A fitted model's guesses for known or invented materials (not calculations).

ML-DFT (r2SCAN) predicts that tetragonal cesium rubidium scandium oxide CsRbSc2O4 (P4/nmm, #129) has a static relative permittivity of 12.2.

ML-r2SCAN+rVV10 predicts that cubic AlFeTe8Ir4 (Fd-3m, #227) has an average electron effective mass of 1.79 mₑ.

ML-r2SCAN+rVV10 with HSE06 band edges gives Mo(110) deposited on zinc blende-type SiC(110) an E_c − E_F at the interface of 0.55 eV.

ML-r2SCAN+rVV10 predicts that Pm-3m LuMg(110) on Pnma GdScO3(110) (remark: this method failed a lab check) has a W_sep of 2.16 J/m2.

ML-DFT (r2SCAN) predicts that orthorhombic calcium magnesium platinum germanide CaMgPt2Ge4 (Amm2, #38) has an enthalpy of formation of -0.57 eV/atom.

ML-HSE06 + SOC gives a GaAs/Ga0.4375In0.5625As heterostructure, (001) orientation, at the in-plane lattice constant of AlAs0.5P0.5 (remark: this method failed a lab check) a valence band offset E_v(GaAs) − E_v(In0.5625Ga0.4375As) of -0.22 eV.

ML-DFT (r2SCAN) predicts that the (100) surface of K3PdSn4 (Pmmn) (from the bulk band edges) has an E_vac − E_VBM of 3.42 eV.

ML-r2SCAN with HSE06 band edges predicts that Sc substituting for Sr (Sc_{Sr}) in tetragonal double perovskite Sr2GaSbO6 (remark: further charges may be stable) has a charge-state transition level (+1/0) referenced to the VBM of 3.19 eV.

ML-r2SCAN+rVV10 gives non-crystalline Ba41Si55H4 (2.496 g/cm3) (remark: a learned potential made the glass) a per-atom formation energy of -0.36 eV/atom.

ML-DFT (r2SCAN) predicts that hexagonal lanthanum aluminum oxide La3AlO (P63/mmc, #194) has an enthalpy of formation of -1.37 eV/atom.

ML-r2SCAN with HSE06 band edges predicts that ZrAs on AlN(10-10) (remark: this method failed a lab check) has an E_c − E_F at the interface of 2.40 eV.

ML-hybrid DFT (HSE06) gives a substitutional Cl dopant (Cl_{Se}) in trigonal selenium (Se) (P3121, #152) (remark: further charges may be stable) a charge-state transition level (+1/0) referenced to the VBM of 0.53 eV.

ML-r2SCAN+rVV10 with HSE06 band edges gives Sn(100) deposited on NaCl(001) an E_c − E_F at the interface of 3.13 eV.

ML-DFT (r2SCAN) gives tetragonal CsCO (I4/mmm, #139) a hole effective mass m_p* of 4.2 mₑ.

ML-hybrid DFT (HSE06) predicts that O substituting for As (O_{As}) in monoclinic arsenic trisulfide (As2S3) (P21/c, #14) (remark: further charges may be stable) has a charge-state transition level (0/-1) referenced to the VBM of 1.30 eV.

ML-r2SCAN+rVV10 with HSE06 band edges predicts that P42/mnm MgH2(100) on R3c LiTaO3(11-20) has a valence band offset E_v(MgH2) − E_v(LiTaO3) of 1.45 eV.